# Machine-learning estimates for materials that may not exist

When the (10-17) surface of MnFe₂TiO₆ [R3] is calculated with ML-r2SCAN+D4, the ionization energy is 5.3 eV. When Li₅Ti₃Se₈ [P-62m] is calculated with ML-r2SCAN+rVV10, the formation energy per atom is -1.4 eV/atom. When amorphous Y44Mg28Al28 oxynitride with 44% N is calculated with ML-r2SCAN with HSE06's shift (remark: a learned potential made the glass; this method failed a lab check), the predicted optical band gap E_g from the Tauc plot is 3.5 eV. We ran ML-r2SCAN+rVV10 on Rb₃ScAg₃PSe₇ [P-4] and found that its conduction-band effective mass is 0.5 mₑ. We ran ML-r2SCAN+rVV10 with HSE06 band edges on hexagonal Pt₂Si₃(0001)/cubic GaSb(111)A (remark: this method failed a lab check) and found that its Φ_Bn is 0.6 eV. When a-SiO₂ covered by Zr₃Sr is calculated with ML-DFT (r2SCAN) (remark: a learned potential made the glass), the rigid work of separation is 2.5 J/m². When amorphous Si₀.₆₈Mg₀.₂₃Y₀.₀₉O₁.₄₀₉N₀.₂₁₁ is calculated with ML-DFT (r2SCAN) (remark: a learned potential made the glass), the predicted E_g including tail states is 3.8 eV. We ran ML-hybrid DFT (HSE06) on KFeTa₂O₇ [P-1] and found that its electronic dielectric constant is 4.0. When Sr₅Tb₆O₁₄ [Pnma] is calculated with ML-DFT (r2SCAN), the bulk modulus K is 112 GPa. When Fe₇₂Hf₂₁Ni₇ glass is calculated with ML-DFT (r2SCAN) (remark: a learned potential made the glass; the modulus is about 15% above a fully relaxed glass's), the E is 129 GPa. We ran ML-DFT (r2SCAN) on Y₂Ta₂O₅N₂ [Pccn] and found that its modulus of rigidity (G) is 98 GPa. When the In_Pd–Pd_In double antisite in LaIn₇Pd₄O₁₆ [Pca2₁] (charge: 0) is calculated with ML-DFT (r2SCAN), the swap energy ΔE_swap for two nearby atoms is 0.8 eV. When amorphous Al₈Ge₂₄Se₆₈ is calculated with an ML model of a learned potential, the density is 3.9 g/cm^3. When the PdSn₃/Si(001) interface, with segregated Ca is calculated with ML-DFT (r2SCAN), the specific interfacial energy is 0.4 J/m². When amorphous 27.4Al₂O₃-49.7SiO₂-22.9HfO₂ (mol%) is calculated with ML-DFT (r2SCAN) (remark: a learned potential made the glass), the total dielectric constant (electronic + ionic) is 8. When lepidocrocite-type VO(OH) [Cmc2₁] is calculated with ML-r2SCANh, the ε_s is 10.